Estimates for ideal, clean interfaces

## SrAg₅(101̄0) [P6/mmm] deposited on TaN(101̄0) [P6̄m2]
surrogate r2SCAN+rVV10 results
work of separation: 1.8 J/m²

## TiAl(001) [P4/mmm] deposited on Pd₃S(001) [Cmcm]
surrogate r2SCAN+rVV10 results
work of separation: 4.5 J/m²

## AuZn(111) [Pm3̄m] deposited on LuIr₂(111) [Fd3̄m]
surrogate r2SCAN+rVV10 results
work of separation: 3.2 J/m²

## anti-rutile-type Ti₂N(110) with a Sb(0001) overlayer
surrogate r2SCAN+rVV10 results
remark: this method has passed no lab check, and failed one on pairs that react
work of separation: 2.3 J/m²

## W₂C(010) [Pbcn] deposited on NdAlO₃(101̄1) [R3̄c]
surrogate r2SCAN+rVV10 results
remark: this method failed a lab check: work of separation
work of separation: 2.2 J/m²

## LiPb(101̄1) [R3̄m] deposited on ZnAs(001) [Pbca]
surrogate r2SCAN+rVV10 results
remark: this method failed a lab check: work of separation
work of separation: 1 J/m²

## I-42d ZnGeP2(110) on Pnma GdAlO3(100)
surrogate r2SCAN+rVV10 results
work of separation: 1.5 J/m²

## tugarinovite-type WO₂(100) with a Nb(110) overlayer
surrogate r2SCAN+rVV10 results
remark: this method has passed no lab check, and failed one on pairs that react
work of separation: 3 J/m²

## FeB-type TiSi(110) with an Ag(001) overlayer
surrogate r2SCAN+rVV10 results
remark: this method has passed no lab check, and failed one on pairs that react
work of separation: 2 J/m²

## SrNb₂O₆(010) [P2₁/c] deposited on Cu₂SiSe₃(010) [Cc]
surrogate r2SCAN+rVV10 results
work of separation: 0.8 J/m²

## MgBr₂(0001) [P3̄m1] deposited on GaN(0001)A [P6₃mc]
surrogate r2SCAN+rVV10 results
work of separation: 0.1 J/m²

## orthorhombic perovskite-type YAlO₃(001) with an In(101) overlayer
surrogate r2SCAN+rVV10 results
remark: this method failed a lab check: a work of adhesion's change between two substrates
work of separation: 0.8 J/m²

## P-4m2 AlGaAs2(100) [zincblende (110)] on R-3c AlF3(01-12)
surrogate r2SCAN+rVV10 results
work of separation: 0.3 J/m²

## P4/nmm LaOF(100) on F-43m ZnSe(110)
surrogate r2SCAN+rVV10 results
work of separation: 1.2 J/m²

## Ni₃Sn₄(100) [C2/m] deposited on Sm(0001) [P6₃/mmc]
surrogate r2SCAN+rVV10 results
work of separation: 3.1 J/m²

## Ru₅Si₃(010) [Pbam] deposited on Pd₇Se₄(110) [P2₁2₁2]
surrogate r2SCAN+rVV10 results
work of separation: 3.3 J/m²

## Zr₃O(101̄1) [R3̄c] deposited on SrNbO₃(010) [Pnma]
surrogate r2SCAN+rVV10 results
work of separation: 2.4 J/m²

## Sr₃SnO(110) [Pm3̄m] deposited on LaPd₃(111) [Pm3̄m]
surrogate r2SCAN+rVV10 results
work of separation: 1.2 J/m²

## NiSb(101̄0) [P6₃/mmc] deposited on ZnAs₂(100) [P2₁/c]
surrogate r2SCAN+rVV10 results
remark: this method failed a lab check: work of separation
work of separation: 0.6 J/m²

## Pm-3m PdCu3(110) on R-3m RbLuO2(10-14)
surrogate r2SCAN+rVV10 results
remark: this method failed a lab check: work of separation
work of separation: 1.2 J/m²

## TlF₃(010) [Pnma] deposited on FeSe₂(001) [Pnnm]
surrogate r2SCAN+rVV10 results
work of separation: 1.4 J/m²

## CoSi(100) [P2₁3] deposited on TiH₂(101) [I4/mmm]
surrogate r2SCAN+rVV10 results
work of separation: 2.5 J/m²

## YbIn(100) [Pm3̄m] deposited on HfSi(210) [Pnma]
surrogate r2SCAN+rVV10 results
work of separation: 2 J/m²

## Fm-3m Rh(100) on I4/mmm Ba2HfS4(101)
surrogate r2SCAN+rVV10 results
remark: this method failed a lab check: work of separation
work of separation: 2.3 J/m²